compound & space group & case & method & remark & result \\
\hline
Ca3Al2(SeO3)6 & R-3c & - & ML-r2SCAN meta-GGA & - & effective mass of a hole (m*_h) 12.5 m₀ \\
TiTlB & Cmcm, orthorhombic & neutral V_{Ti} defect, Ti-rich & ML-r2SCAN meta-GGA & - & formation energy 3.35 eV \\
P63mc CdS(10-10) on P-3m1 Tm2O2S(01-11) & - & - & ML-r²SCAN+rVV10 with HSE06 band edges & 4f levels left out & valence band offset ΔE_v (positive if lower in Tm2O2S) 0.17 eV \\
glassy 75HfO2–25SnO2 (mol%) & - & - & ML-r²SCAN+rVV10 & a learned potential made the glass & per-atom formation energy -3.21 eV atom⁻¹ \\
SrCo2Sn2 & I4/mmm & neutral Co vacancy, Co-rich & ML-r²SCAN+rVV10 & - & formation energy 0.25 eV \\
glassy 79SiO2–21ZnO (mol%) & - & - & ML-r²SCAN+rVV10 & a learned potential made the glass & per-atom formation energy -2.73 eV atom⁻¹ \\
Re contact to 4H-SiC(000-1) & - & - & ML-r²SCAN with HSE06 band edges & this method failed a lab check & barrier height Φ_Bn 1.20 eV \\
Ca4Zr3Ti(BO3)8 & R-3c, rhombohedral & - & ML-r²SCAN+rVV10 & - & shear modulus μ 53 GPa \\
YCdAsSe & C2/m, monoclinic & Cd_{i} defect, in the growth that favours it most & ML-r²SCAN+rVV10 with HSE06 band edges & further charges may be stable & defect formation energy with E_F halfway between the VBM and CBM 1.34 eV \\
glassy As26Si15Te6Se53 & - & - & ML-r²SCAN with HSE06's shift & a learned potential made the glass; this method failed a lab check & predicted optical gap E_opt from Tauc extrapolation 1.66 eV \\
orthorhombic BaMgF4(010) grown on tetragonal AlInAs2(100) [zincblende (110)], fit 3 & - & - & ML-r²SCAN+rVV10 & this method failed a lab check & work of separation 0.72 J m-2 \\
(105)-oriented Ti2Ta2Co surface & I4/mmm, tetragonal & - & ML-r2SCAN meta-GGA & - & work function Φ 4.37 eV \\
LaScO3/SrHf0.75Sn0.25O3 interface on La0.5Bi0.5LuO3(001) & - & - & an ML model of a dielectric-dependent hybrid+SOC & this method failed a lab check & valence band offset ΔE_v (positive if lower in SrHf0.75Sn0.25O3) 0.57 eV \\
Zr3In contact to H-terminated diamond(100) & - & - & ML-r²SCAN with HSE06 band edges & this method failed a lab check & barrier height Φ_Bn 4.68 eV \\
(10-1)-oriented Hf4NSe5 surface & C2/m, monoclinic & - & ML-BEEF-vdW, on RPBE's structures & - & adsorption energy ΔE_S calculated with the BEEF-vdW functional -0.87 eV \\
(011)-oriented CaCdO2 surface & Pnma, orthorhombic & - & ML-r2SCAN meta-GGA & - & adsorption energy of OOH calculated with the r²SCAN functional 3.61 eV \\